Properties predicted by machine learning.

ML-r²SCAN with HSE06 band edges gives ZrB12 on a β-Ga2O3(010) substrate (remark: this method failed a lab check) a ΦBn of 0.2 eV.